formula  symmetry  method  result
SrCa4P8  C2/m  ML-DFT (r2SCAN)  ε_∞ 8.1
NdEu2Y3O9  I-42m  ML-hybrid DFT (HSE06)  ε_∞ 3.87
ScCd2GaAs2S9  P1  ML-r2SCAN and r2SCAN+rVV10  ε_∞ 5.99
ZrAl3VO9  P6_1  ML-DFT (r2SCAN)  high-frequency dielectric constant ε_∞ (r2SCAN) 3.87
Cd2GeTe4  I-4  ML-r2SCANh  ε_∞ 8.8
La2O2(CO3)  Ama2  ML-DFT (r2SCAN)  ε_∞ 3.64
RbNbH2I4Cl4  P-1  ML-r2SCAN and r2SCAN+rVV10  ε_∞ 4.33
Ca2YSb3Te8  I-4m2  ML-DFT (r2SCAN)  ε_∞ 18.7
Mg7V16NiO48  C2/c  ML-DFT (r2SCAN)  high-frequency dielectric constant ε_∞ (r2SCAN) 4.18
Na3Co(CO3)(PO4)  P2_1  ML-r2SCAN+U and HSE06  ε_∞ 2.44
NdMgCoPbO6  R3c  ML-hybrid DFT (HSE06)  ε_∞ 5.32
CdBeSn2As4  I-4  ML-DFT (r2SCAN)  high-frequency dielectric constant ε_∞ (r2SCAN) 13.2
Li2GeF6  P321  ML-hybrid DFT (HSE06)  ε_∞ 2.01
InBi2Se4Cl  C2/m  ML-r2SCAN and r2SCAN+rVV10  ε_∞ 10.6
K5AuP2  P6_3/mmc  ML-hybrid DFT (HSE06)  ε_∞ 5.06
NaPaAs2O8  Cm  ML-hybrid DFT (HSE06)  ε_∞ 2.96
LaAgTeSe  R-3m  ML-r2SCAN and r2SCAN+rVV10  ε_∞ 8.1
Sr2TmBiO6  P-1  ML-DFT (r2SCAN)  ε_∞ 4.26
ordered ZnSn0.5Si0.5N2  Pmn2_1  ML-hybrid DFT (HSE06)  ε_∞ 5.28
BiFe(AlO3)2  R-3  ML-hybrid DFT (HSE06)  ε_∞ 4.54
TlLaO3  P63cm  ML-DFT (r2SCAN)  ε_∞ 4.87
Ag2HgO4  I4_1/amd  ML-DFT (r2SCAN)  ε_∞ 8.1
SrNiCo3O8  R-3m  ML-r2SCAN+U and HSE06  ε_∞ 6.07
LaZrNbO6  C2  ML-DFT (r2SCAN)  ε_∞ 4.44